Estimated by a model fitted to DFT

Ni2Si(001) on Ru(0001) | surrogate r2SCAN+rVV10 | work per unit area to separate the interface into two free surfaces 4.58 J/m^2